Machine-learning estimates for materials that may not exist (not simulated directly)

[ML-HSE06] AgHg2AlS4 (Pmn21): high-frequency dielectric constant = 6.13
[ML-r2SCAN] KNd(SO4)2 (C2/m): high-frequency dielectric constant = 2.53
[ML-r2SCAN] Mg13CuSn3Ge3N17 (Fdd2): high-frequency dielectric constant = 5.38
[ML-r2SCAN] Li3CuAt4 (I-42m): electronic contribution to the dielectric constant from r2SCAN = 4.02